Machine-learning estimates for real and hypothetical materials.

We ran ML-r2SCAN+rVV10 on germanium(111) [Fd-3m] on a zinc telluride (110) [F-43m] substrate (remark: this method failed a lab check) and found that its work of separation is 1.05 J/m^2.